At the ML-r2SCAN meta-GGA level, MgY₂GeAs₄ (P-42m) shows a heat of formation of -0.92 eV per atom. According to ML-r2SCAN meta-GGA, Tc₃Bi on HfO₂ (remark: a learned potential made the glass; this method failed a lab check) has a gate electrode EWF of 4.27 eV. According to ML-r2SCAN+rVV10, C₁₄H₁₄SnO₈ (P-1) has an effective mass of a hole (m*h) of 8.0 m0. At the ML-HSE06 hybrid DFT level, amorphous Te₀.₄₁Se₀.₂₉As₀.₁₆Sb₀.₁₄ (remark: a learned potential made the glass) shows an estimated Eg excluding tail states of 1.46 eV. According to ML-r2SCAN+rVV10, orthorhombic Mg₂SiO₄(100)/tetragonal SnO₂(110), coincidence cell 2 (remark: this method failed a lab check) has a work of separation of 1.24 J m-2. According to ML-r2SCAN meta-GGA, a (11-20) slab of TbEr₇Lu₈In₇Sn (P6₃/mmc) has a specific surface energy of 1.23 J m-2. According to ML-r2SCAN+rVV10 with HSE06 band edges, rock-salt LiF(100) covered by cubic LaRu₂(100) (remark: this method failed a lab check) has a ΦBn of 4.81 eV. At the ML-r2SCAN+U level, Mg₂FeAsS₆ (R3) shows an effective mass of a hole (m*h) of 1.89 m0. At the ML-HSE06 hybrid DFT level, amorphous silicon aluminum yttrium oxynitride (Si₀.₄₃Al₀.₃₉Y₀.₁₈O₀.₉₁₂N₀.₅₃₅) (remark: a learned potential made the glass) shows an estimated bandgap with tail states of 4.33 eV. At the ML-r2SCAN meta-GGA level, NiPtGe (Pmmm) shows an intrinsic resistivity at 300 K of 14.5 uOhm cm. According to ML-r2SCAN+rVV10, amorphous Ta₀.₄₂Zr₀.₃₂Hf₀.₂₆O₂.₂₁ (remark: a learned potential made the glass) has a tensile modulus of 119 GPa. According to ML-r2SCAN+rVV10 with HSE06 band edges, wolframite-type NiWO₄(010) covered by fcc Au(111) (remark: this method failed a lab check) has a ΦBn of 1.45 eV. According to ML-r2SCAN meta-GGA, a neutral vacancy on the boron sublattice (VB) in PrCo₄B (P6/mmm) (μ_B at the B-rich limit) has a defect formation enthalpy ΔHf of 1.51 eV. At the ML-r2SCAN+U level, Ba₂LiVO₆ (R-3) shows a CBM effective mass of 2.41 m0. At the ML-HSE06 hybrid DFT level, Gd₃AlF₆ (P-1) shows an ε∞ of 4.93. At the ML-r2SCAN meta-GGA level, a neutral vacancy on the vanadium sublattice (v_{V}) in V₂CrB₂ (P4/mbm) (μ_V at the V-rich limit) shows a defect formation enthalpy ΔHf of 4.37 eV.